Calculated results with some random noise added

Crystal	Symmetry	Case	Theory	Remark	Result
alpha-GaN	-	F_N-V_Ga pair	approximate HSE06	-	binding energy (attraction positive) for F_N(+2) + v_Ga(-3) → F_N–v_Ga(-1) 4.45 eV
wurtzite AlN	-	first-neighbour pair formed by a single Zn atom replacing Al and a single H interstitial	approximate HSE06	-	binding energy in the neutral charge state 4.82 eV
β-Ga2O3	-	calcium in place of one gallium atom next to tin in place of one gallium atom	approximate HSE06	-	equilibrium binding energy at the conduction band's bottom 0.71 eV
BN	F-43m	first-neighbour pair formed by substitutional S on the N site and a single O atom replacing N	approximate HSE06	-	complex binding energy for total charge 0 1.36 eV
HfZrO4	Pc	Al replacing a Hf atom next to a Sc atom occupying a Hf site, an ordered alloy	approximate HSE06	the host may rearrange around Al_Hf–Sc_Hf(0)	charge-neutral pair binding energy 1.67 eV
4H-SiC	P63mc	B on Si's site next to vanadium (V, which isn't a vacancy) on Si's site	approximate hybrid DFT (HSE06)	-	binding energy of the complex (positive = bound) for B_Si⁻ + vanadium_Si⁺ -> (B_Si–vanadium_Si)⁰ 0.67 eV
cubic Y2O3	Ia-3	O vacancy paired with interstitial H	approximate HSE06	the atom fills the vacancy	binding energy of the neutral pair 3.01 eV
zinc-blende GaAs	F-43m	B replacing a Ga atom next to Cu on the Ga site	approximate HSE06	-	reaction energy gain for B_Ga(0) + Cu_Ga(-1) → B_Ga–Cu_Ga(-1) -0.31 eV
monoclinic HfO2	P21/c	complex of the Ba-on-Hf substitution and Al at a site normally held by Hf at nearest-neighbour separation	approximate HSE06	the host may rearrange around Al_Hf–Ba_Hf(-1); the host may rearrange around Ba_Hf(0)	fixed-charge binding energy (q = -1) 2.29 eV
α-quartz SiO2	P3221	Mg on Si's site next to interstitial Li	approximate HSE06	the host may rearrange around Mg_Si(0)	complex binding energy, Mg_Si(0) + Li_i(+1) → Mg_Si–Li_i(+1) 0.45 eV
crystalline InGaZnO4, with Ga and Zn ordered in rows	-	H_i-H_i pair	approximate HSE06	-	binding energy, neutral complex from neutral partners 0.26 eV
α-Al2O3	R-3c	O vacancy paired with interstitial H	approximate HSE06	the atom fills the vacancy	binding energy of the +1 complex 3.32 eV
zinc-blende GaP	F-43m	O_P substitution paired with a V_P vacancy	approximate HSE06	O_P–v_P(-2) can rearrange into a lower defect; O_P–v_P can rearrange into a lower defect; v_P(-3) can rearrange into a lower defect; v_P can rearrange into a lower defect; a lower state of v_P(-3) may be missing	binding energy at E_F = the conduction band's bottom 0.13 eV
monoclinic ZrO2	-	Al_Zr-N_O complex	approximate HSE06	Al_Zr–N_O(+4) has rearranged away from the named sites	binding energy of the pair in charge state +4 3 eV
B3 AlAs	-	vacancy of As next to interstitial H	approximate HSE06	-	binding energy for v_As(0) + H_i(-1) → v_As–H_i(-1) 1.24 eV
rhombohedral LaAlO3	R-3c	vacancy left by a missing La atom in the first coordination shell of a vacancy left by a missing O atom	approximate HSE06	-	defect-pair binding energy for v_La(-3) + v_O(0) → v_La–v_O(-3) 0.23 eV
rutile GeO2	-	N substituting for O as a nearest neighbour of the Al_Ge substitutional defect	approximate HSE06	-	pair binding energy (Al_Ge(-1) + N_O(0) → Al_Ge–N_O(-1)) 0.01 eV
cassiterite (SnO2)	-	H_i-H_i complex	approximate HSE06	-	binding energy for E_F pinned at the conduction band's bottom -0.47 eV
cubic CdTe	-	Ag on Cd's site next to Cl on Te's site	approximate HSE06	-	E_B (neutral) 1.79 eV
beta-Si3N4	-	vacancy on the N sublattice as a nearest neighbour of the Si_N substitutional defect	approximate HSE06	-	binding energy with pair and constituents neutral 2.82 eV
Cu2O	Pn-3m	Cl on O's site next to Na on Cu's site	approximate HSE06	-	binding energy at E_F = the valence band's top 0.25 eV
sinoite (Si2N2O)	-	N substituting for O immediately neighbouring N at a site normally held by O	approximate HSE06	-	association energy for N_O(0) + N_O(0) → N_O–N_O(0) 0.32 eV
ZrSiO4	I41/amd	F on the O sublattice with Y substituting for Zr as its nearest neighbour	approximate HSE06	-	stabilization energy of the pair in F_O(+1) + Y_Zr(0) → F_O–Y_Zr(+1) 0.5 eV
zinc-blende ZnSe	-	one Al atom in place of a host Zn atom as a nearest neighbour of the In-on-Zn substitution	approximate HSE06	-	binding energy of the complex formed via Al_Zn(+1) + In_Zn(+1) + 2 e⁻ → Al_Zn–In_Zn(0) 0.1 eV
rock-salt MgO	-	single Na atom replacing Mg in the first coordination shell of an empty Mg lattice site	approximate HSE06	-	binding energy of the complex formed via Na_Mg(-1) + v_Mg(-2) → Na_Mg–v_Mg(-3) -0.55 eV
diamond-cubic Ge	Fd-3m	first-neighbour pair formed by the V_Ge defect and the Ge vacancy	approximate HSE06	-	energy released by the reaction v_Ge(-2) + v_Ge(-1) → v_Ge–v_Ge(-3) 1.02 eV
diamond cubic Si	Fd-3m	complex of the N-on-Si substitution and Au at a site normally held by Si at nearest-neighbour separation	approximate HSE06	-	binding energy (positive if they attract) (Fermi level at the valence band's top) 1.21 eV
diamond	-	single Ge atom replacing C and substitutional S on the C site side by side	approximate HSE06	-	binding energy (positive if they attract) (Ge_C(0) + S_C(+1) → Ge_C–S_C(+1)) -0.5 eV
zinc-blende SiGe	F-43m	P_Si-O_i complex, an ordered alloy	approximate HSE06	P_Si–O_i(+1) can rearrange into a lower defect; P_Si(+1) can rearrange into a lower defect	binding energy (positive if they attract) (Fermi level at the conduction band's bottom) 0.21 eV